Machine-learning estimates, not calculations

With ML-estimated r²SCAN+rVV10, we obtain for Pnma HfSi(001) on I4/mmm Pt2Si(101) a work of separation of 3.4 J/m².
Calculations on P63/mcm Ti5Si3(0001) on P-3m1 BaMg2Bi2(0001) with ML-estimated r²SCAN+rVV10 (remark: this method failed a lab check: work of separation) yield a work of separation of 1.7 J/m².
Calculations on hexagonal ruthenium(10-11) on top of hexagonal beryllium oxide (0001)A with ML-estimated r²SCAN+rVV10 (remark: this method failed a lab check: work of separation) yield a work of separation of 2.1 J/m².
With ML-estimated r²SCAN+rVV10, we obtain for bcc lithium(110) on top of ferroelectric orthorhombic hafnium oxide (100) (remark: this method failed a lab check: work of separation) a work of separation of 1.4 J/m².
Calculations on spinel zinc rhodium oxide (100) on top of rock-salt magnesium oxide (100) with ML-estimated r²SCAN+rVV10 yield a work of separation of 1.5 J/m².
Calculations on B20 PdGa(100) on top of hexagonal cadmium sulfide (11-20) with ML-estimated r²SCAN+rVV10 (remark: this method failed a lab check: work of separation) yield a work of separation of 1.2 J/m².
Calculations on antifluorite dirhodium phosphide (110) on top of cubic Cu3VS4(110) with ML-estimated r²SCAN+rVV10 (remark: this method failed a lab check: work of separation) yield a work of separation of 1.4 J/m².
Calculations on cubic platinum diphosphide (110) on top of cubic rubidium auride (110) with ML-estimated r²SCAN+rVV10 yield a work of separation of 1.1 J/m².